Estimated by a model fitted to DFT

o-HfO2 (space group Pca21), Ca on Hf's site next to Na on Hf's site / ML-predicted HSE06 (remark: shallow levels aren't counted) / ε(-3/-5) − E_V: 2.17 eV